Formula  Space group  Theory  Linear pressure coefficient of E_g [meV/GPa]
monoclinic ZrRhMnO5  P21/c  ML-r2SCAN+U  5
cubic Zr9Ge2Pd6S26  P213  ML-DFT-r2SCAN  -16
MgNbPO6  P42nm  ML-DFT-r2SCAN  3